Estimates, from a fitted model

For each compound: ML-estimated thermal conductivity [W m⁻¹ K⁻¹]; ML-estimated volume per atom [Å³]; ML-estimated formation energy [eV/atom]; ML-estimated bulk modulus [GPa]; ML-estimated Young modulus [GPa]
CsGd(WO$_4$)$_2$ 2.52 14.64 -2.7 88 88
Sc$_3$Zr$_6$Mo$_3$N$_{17}$ 6.4 12.20 -1.3 171 219
Li$_8$Si$_2$Sb 4.79 16.52 -0.39 31.9 67
Y$_2$CdGe$_2$ 14.7 22.2 -0.79 80 131
FeIO 4.35 21.1 -1.1 35.0 49.2
V$_3$Ni$_3$Sb$_4$ 3.42 17.16 -0.28 110 142
Co$_3$Ge$_2$O$_6$ 5.3 10.70 -1.6 167 167
YbInO$_3$ 8.7 13.30 -2.9 172 180
SnPbS$_{1.9}$Se$_{0.1}$ 0.496 25.4 -0.51 35.4 46.3
Cu$_3$Zr$_2$Se$_7$ 1.26 21.8 -0.9 43.0 52
CsLaTi$_2$O$_6$ 1.77 13.47 -3.3 103 167
BrCs0.92K0.08 0.69 40.3 -2.1 15.6 20.4
Os$_3$NiSb$_8$ 4.28 21.4 -0.12 125 171
LaCr$_5$O$_9$ 4.51 10.37 -2.6 199 259
Li0.81Ag0.19InSe2 (Pna21) 2.09 25.5 -0.9 35.6 40.4
Cd8Sn3Ge 22.6 24.6 -0.01 50 52